{"formula": "Si₂₇Sr₁₁.₆O₅₃.₅N₈ glass", "xc": "ML-r2SCAN+rVV10", "remark": "a learned potential made the glass", "Young's modulus [GPa]": 74}
{"formula": "Al₁₂Zr₉.₈Hf₈.₄La₆.₂O₆₃.₆ glass", "xc": "ML-r2SCAN+rVV10", "remark": "a learned potential made the glass", "Young's modulus [GPa]": 127}
{"formula": "Si₂₈Zr₄.₆B₂.₅O₅₇.₂N₇.₈ glass", "xc": "ML-r2SCAN+rVV10", "remark": "a learned potential made the glass", "Young's modulus [GPa]": 78}
{"formula": "Al₂₀.₂Si₁₄.₇Zr₁.₈O₆₃.₃ glass", "xc": "ML-r2SCAN+rVV10", "remark": "a learned potential made the glass", "Young's modulus [GPa]": 105}
{"formula": "SiCN:H glass (51 at.% Si, 7 at.% C, 30 at.% N and 12 at.% H, 2.494 g/cm3)", "xc": "ML-r2SCAN+rVV10", "remark": "a learned potential made the glass", "Young's modulus [GPa]": 161}
{"formula": "Si₃₂.₇Zr₈.₂O₁₄.₂N₄₅ glass", "xc": "ML-r2SCAN+rVV10", "remark": "a learned potential made the glass", "Young's modulus [GPa]": 187}
{"formula": "gallium-germanium-antimony-sulfur glass (18 at.% Ga, 10 at.% Ge, 15 at.% Sb and 57 at.% S)", "xc": "ML-r2SCAN+rVV10", "remark": "a learned potential made the glass", "Young's modulus [GPa]": 30}
{"formula": "In₂₁.₃Y₁₁.₂Sn₆.₂O₆₁.₂ glass", "xc": "ML-r2SCAN+rVV10", "remark": "a learned potential made the glass", "Young's modulus [GPa]": 112}
{"formula": "non-crystalline iron-titanium-boron (55 at.% Fe, 14 at.% Ti and 31 at.% B)", "xc": "ML-r2SCAN", "remark": "a learned potential made the glass; the modulus is about 15% above a fully relaxed glass's", "Young's modulus [GPa]": 194}
{"formula": "Zr₂₀La₁₀.₃Y₃.₆Si₁.₈O₆₄.₃ glass", "xc": "ML-r2SCAN+rVV10", "remark": "a learned potential made the glass", "Young's modulus [GPa]": 112}
{"formula": "Si₂₄.₄Na₈.₉B₅.₄O₆₁.₃ glass", "xc": "ML-r2SCAN+rVV10", "remark": "a learned potential made the glass", "Young's modulus [GPa]": 49}
{"formula": "Zr0.37Hf0.36Ti0.27O2 glass", "xc": "ML-r2SCAN+rVV10", "remark": "a learned potential made the glass", "Young's modulus [GPa]": 138}
{"formula": "Ga₂₉.₆Ta₇.₄O₆₃ glass", "xc": "ML-r2SCAN+rVV10", "remark": "a learned potential made the glass", "Young's modulus [GPa]": 103}
{"formula": "tin-silicon-arsenic glass (21 at.% Sn, 40 at.% Si and 39 at.% As)", "xc": "ML-r2SCAN+rVV10", "remark": "a learned potential made the glass", "Young's modulus [GPa]": 58}
{"formula": "Zn₁₈.₆Sn₁₄.₆Zr₆.₃O₆₀.₅ glass", "xc": "ML-r2SCAN+rVV10", "remark": "a learned potential made the glass", "Young's modulus [GPa]": 117}
{"formula": "Sn₁₉.₉Ga₁₂.₉Mg₄.₁O₆₃.₂ glass", "xc": "ML-r2SCAN+rVV10", "remark": "a learned potential made the glass", "Young's modulus [GPa]": 130}
{"formula": "arsenic-antimony-tellurium glass (37 at.% As, 30 at.% Sb and 33 at.% Te)", "xc": "ML-r2SCAN+rVV10", "remark": "a learned potential made the glass", "Young's modulus [GPa]": 25}
{"formula": "Si₃₉.₁Zr₃.₄O₂.₉N₅₄.₇ glass", "xc": "ML-r2SCAN+rVV10", "remark": "a learned potential made the glass", "Young's modulus [GPa]": 237}
{"formula": "amorphous La51Co44Ti5 oxide", "xc": "ML-r2SCAN+rVV10", "remark": "a learned potential made the glass", "Young's modulus [GPa]": 81}
{"formula": "amorphous N34Si29Al19B18 oxide", "xc": "ML-r2SCAN+rVV10", "remark": "a learned potential made the glass", "Young's modulus [GPa]": 57}
{"formula": "B₂₆La₁₄O₆₀ glass", "xc": "ML-r2SCAN+rVV10", "remark": "a learned potential made the glass", "Young's modulus [GPa]": 67}
{"formula": "amorphous Sn80Lu15Ni5", "xc": "ML-r2SCAN", "remark": "a learned potential made the glass; the modulus is about 15% above a fully relaxed glass's", "Young's modulus [GPa]": 51}
{"formula": "amorphous Si74H10N9B7 at 2.225 g/cm³", "xc": "ML-r2SCAN+rVV10", "remark": "a learned potential made the glass", "Young's modulus [GPa]": 107}
{"formula": "Ga₁₇.₆Zn₁₃.₄W₇.₃O₆₁.₇ glass", "xc": "ML-r2SCAN+rVV10", "remark": "a learned potential made the glass", "Young's modulus [GPa]": 72}